Neural-network predictions for known or invented materials:

1. Ag8 Ca1 Cd3 O16 Si4 (Cmc21), substitutional Fe impurity at the Si site (Fe_Si): ML-HSE06 (remark: further charges may be stable) charge-state transition level (0/-1) referenced to the VBM 0.7 eV
2. Ag1 B1 S2 (I-42d), S vacancy defect (Vac_S): ML-r²SCAN with HSE06 band edges (remark: further charges may be stable) charge-state transition level (0/-1) referenced to the VBM 1.9 eV
3. barium molybdate(VI) (BaMoO4) (I41/a), O self-interstitial (O_i): ML-r²SCAN with HSE06 band edges (remark: further charges may be stable) charge-state transition level (0/-1) referenced to the VBM 3.2 eV
4. Ge1 Hf3 O8 (I-42m), Hf vacancy defect (Vac_Hf): ML-r²SCAN with HSE06 band edges (remark: further charges may be stable) charge-state transition level (0/-1) referenced to the VBM 1.6 eV
5. Hg2SiS4 (C2), S on Si's site: ML-r²SCAN with HSE06 band edges (remark: further charges may be stable) charge-state transition level (0/-1) referenced to the VBM 1.6 eV
6. Al1 As8 Ga7 (F-43m), substitutional Mg impurity at the Al site (Mg_Al): ML-DD-RSH-CAM (remark: further charges may be stable) charge-state transition level (0/-1) referenced to the VBM 0.0 eV
7. Cl1 Cu1 Hg1 Se1 (P21), Se antisite on the Cl site (Se_Cl): ML-HSE06 (remark: further charges may be stable) charge-state transition level (0/-1) referenced to the VBM 0.5 eV
8. HfTiSn2O6 (R-3), O vacancy: ML-r²SCAN with HSE06 band edges (remark: further charges may be stable) charge-state transition level (0/-1) referenced to the VBM 1.9 eV
9. calcium nitride fluoride (Ca2NF) (Fd-3m), interstitial H (H_i): ML-r²SCAN with HSE06 band edges (remark: further charges may be stable) charge-state transition level (0/-1) referenced to the VBM 2.0 eV
10. Hg3 Mg1 Se4 (I-42m), substitutional Sb impurity at the Se site (Sb_Se): ML-HSE06 (remark: further charges may be stable) charge-state transition level (0/-1) referenced to the VBM 0.6 eV
11. Al1 N2 Sc1 (Pmc21), substitutional Ti impurity at the Sc site (Ti_Sc): ML-HSE06 (remark: further charges may be stable) charge-state transition level (0/-1) referenced to the VBM 3.9 eV
12. lutetium orthotantalate (LuTaO4) (C2/c), substitutional Ti impurity at the Ta site (Ti_Ta): ML-HSE06 (remark: further charges may be stable) charge-state transition level (0/-1) referenced to the VBM 0.9 eV
13. SrRh2Si9 (C2/c), Al on Si's site: ML-r²SCAN with HSE06 band edges (remark: further charges may be stable) charge-state transition level (0/-1) referenced to the VBM 0.0 eV
14. Ca1 Se2 Tl2 (R-3m), Ca vacancy defect (Vac_Ca): ML-r²SCAN+rVV10 with HSE06 band edges (remark: further charges may be stable) charge-state transition level (0/-1) referenced to the VBM 0.0 eV
15. boron monophosphide (BP) (F-43m), P self-interstitial (P_i): ML-r²SCAN with HSE06 band edges (remark: further charges may be stable) charge-state transition level (0/-1) referenced to the VBM 1.3 eV
16. Te2O3F2 (P-1), N on Te's site: ML-HSE06 (remark: further charges may be stable) charge-state transition level (0/-1) referenced to the VBM 1.5 eV
17. Hf7 O16 Zr1 (P-1), substitutional Al impurity at the Hf site (Al_Hf): ML-r²SCAN with HSE06 band edges (remark: further charges may be stable) charge-state transition level (0/-1) referenced to the VBM 1.0 eV
18. LiZn(SO4)F (Pnma), F vacancy: ML-r²SCAN with HSE06 band edges (remark: further charges may be stable) charge-state transition level (0/-1) referenced to the VBM 5.2 eV
19. Ba2 Ga1 S5 Sc1 (Ima2), substitutional Hf impurity at the Sc site (Hf_Sc): ML-r²SCAN with HSE06 band edges (remark: further charges may be stable) charge-state transition level (0/-1) referenced to the VBM 2.6 eV
20. Ag2CdGeSe4 (I-42m), Sb on Se's site: ML-HSE06 (remark: further charges may be stable) charge-state transition level (0/-1) referenced to the VBM 0.8 eV
21. Cd2 F2 O3 Pd1 (P4/nmm), O antisite on the F site (O_F): ML-r²SCAN with HSE06 band edges (remark: further charges may be stable) charge-state transition level (0/-1) referenced to the VBM 1.1 eV
22. O24 Te7 W1 (P-1), substitutional Nb impurity at the W site (Nb_W): ML-r²SCAN with HSE06 band edges (remark: further charges may be stable) charge-state transition level (0/-1) referenced to the VBM 1.2 eV
23. Ba1 Sc2 Te4 (Pnma), substitutional Rb impurity at the Ba site (Rb_Ba): ML-HSE06 (remark: further charges may be stable) charge-state transition level (0/-1) referenced to the VBM 0.0 eV
24. Al8 S5 Sr4 Te15 Zn4 (C2/m), substitutional Lu impurity at the Al site (Lu_Al): ML-r²SCAN with HSE06 band edges (remark: further charges may be stable) charge-state transition level (0/-1) referenced to the VBM 2.4 eV
25. Cl2 I2 Ta1 (Immm), substitutional Te impurity at the Cl site (Te_Cl): ML-r²SCAN+rVV10 with HSE06 band edges (remark: further charges may be stable) charge-state transition level (0/-1) referenced to the VBM 1.2 eV
26. Cu3 Er3 Sb4 (I-43d), Er vacancy defect (Vac_Er): ML-r²SCAN with HSE06 band edges (remark: further charges may be stable; 4f levels left out) charge-state transition level (0/-1) referenced to the VBM 0.0 eV
27. titania (TiO2) (I41/amd), substitutional Al impurity at the Ti site (Al_Ti): ML-HSE06 (remark: further charges may be stable) charge-state transition level (0/-1) referenced to the VBM 0.7 eV
28. LaSc7O12 (C2/c), interstitial La: ML-HSE06 (remark: further charges may be stable) charge-state transition level (0/-1) referenced to the VBM 5.0 eV
29. Ag1 O2 Pd1 (C2/m), substitutional C impurity at the O site (C_O): ML-r²SCAN with HSE06 band edges (remark: further charges may be stable) charge-state transition level (0/-1) referenced to the VBM 0.9 eV
30. Ca1 Cu1 O12 P2 Sb2 (P-1), Ca vacancy defect (Vac_Ca): ML-HSE06 (remark: further charges may be stable) charge-state transition level (0/-1) referenced to the VBM 0.8 eV
31. Al1 Cu1 Ge1 S4 (I-4), substitutional N impurity at the S site (N_S): ML-DD-RSH-CAM (remark: further charges may be stable) charge-state transition level (0/-1) referenced to the VBM 2.2 eV